Surrogate-model predictions

α-Al2O3 (R-3c), As on Al's site next to N on O's site
functional: surrogate HSE
E_bind (positive if bound) for (As_Al–N_O)³⁻ formed from As_Al²⁻ + N_O⁻: -0.61 eV

monoclinic HfO2 (P21/c), F on O's site next to interstitial Ni
functional: surrogate HSE
remark: shallow levels aren't counted
(−/3−) transition level above the valence band: 5.63 eV

ordered Hf0.5Zr0.5O2 (Pc), complex formed by a hafnium-site vacancy and a substitutional yttrium impurity at the hafnium site (V_Hf–Y_Hf), alloy in an ordered configuration
functional: surrogate HSE
remark: shallow levels aren't counted
(−/2−) double acceptor level above the valence band: 1.86 eV

beta-Ga2O3 (C2/m), Te on O's site next to Y on Ga's site
functional: estimated HSE
remark: shallow levels aren't counted
(5+/4+) transition level above the valence band: 0.55 eV